Estimates for ideal, clean interfaces

Calculations on rhombohedral ZnSnF6(01-12) on an orthorhombic AlGaN2(100) [wurtzite (11-20)] substrate with surrogate r2SCAN+rVV10 yield a work of separation W_sep of 2.48 J/m².

Calculations on cubic ScAs(100) on a monoclinic Hf2Te(001) substrate with surrogate r2SCAN+rVV10 yield a work of separation W_sep of 1.18 J/m².

Calculations on I-42d AgGaS2(101) on R-3m CuCrO2(1-102) with surrogate r2SCAN+rVV10 yield a work of separation W_sep of 1.18 J/m².

Calculations on P4/mmm MnAl(201) on C2/c Y2MoO6(010) with surrogate r2SCAN+rVV10 (remark: this method failed a lab check: work of separation) yield a work of separation W_sep of 1.77 J/m².

Calculations on Pnma ThS2(100) on Fm-3m SnF3(100) with surrogate r2SCAN+rVV10 yield a work of separation W_sep of 0.84 J/m².

Calculations on tetragonal AgGaS2(110) on a tetragonal CaZnF4(101) substrate with surrogate r2SCAN+rVV10 yield a work of separation W_sep of 0.49 J/m².

Calculations on hexagonal Pt2Ge(11-21) on a tetragonal Sn(100) substrate with surrogate r2SCAN+rVV10 yield a work of separation W_sep of 1.94 J/m².

Calculations on a W(110) coating on BiOCl(001) with surrogate r2SCAN+rVV10 (remark: this method failed a lab check: a work of adhesion's change between two substrates) yield a work of separation W_sep of 0.6 J/m².

With surrogate r2SCAN+rVV10, we obtain for cubic Al(111) on a cubic Fe(100) substrate a work of separation W_sep of 4.31 J/m².

Calculations on cubic Ir3Ge7(110) on a cubic BaZrO3(110) substrate with surrogate r2SCAN+rVV10 (remark: this method failed a lab check: work of separation) yield a work of separation W_sep of 1.36 J/m².

Calculations on tetragonal Mo2N(101) on a cubic ZrIr3(100) substrate with surrogate r2SCAN+rVV10 yield a work of separation W_sep of 5.73 J/m².

Calculations on orthorhombic Bi2TeO5(100) on a tetragonal Cu2ZnSnSe4(001) substrate with surrogate r2SCAN+rVV10 yield a work of separation W_sep of 0.55 J/m².